Formula, Functional, Remark, Barrier height ΦBn [eV]
Hf2Si on InGaAs2(110), ML-r²SCAN with HSE06 band edges, this method failed a lab check, -0.2
IrO2/SiGe(110) stack, ML-r²SCAN with HSE06 band edges, this method failed a lab check, 0.6
Pd5B2/AlGaN2(10-10) stack, ML-r²SCAN with HSE06 band edges, this method failed a lab check, 1.8
VCoSi/ZnS(001) stack, ML-r²SCAN with HSE06 band edges, this method failed a lab check, 1.3
V2AlC on Ge(110), ML-r²SCAN with HSE06 band edges, this method failed a lab check, 0.4
PtSn/InAlAs2(110) stack, ML-r²SCAN with HSE06 band edges, this method failed a lab check, 0.6
"WP2/Si(110) stack, with interfacial Ba", ML-r²SCAN with HSE06 band edges, this method failed a lab check, 0.4
LaGe/H-terminated diamond(110) stack, ML-r²SCAN with HSE06 band edges, this method failed a lab check, 3.8
Ni2In/SiGe(110) stack, ML-r²SCAN with HSE06 band edges, this method failed a lab check, 0.7
Zn on SiGe(110), ML-r²SCAN with HSE06 band edges, this method failed a lab check, 0.8
VNi2Ga/InAs(001) stack, ML-r²SCAN with HSE06 band edges, this method failed a lab check, -0.5
VNi3 on Si(110), ML-r²SCAN with HSE06 band edges, this method failed a lab check, 0.5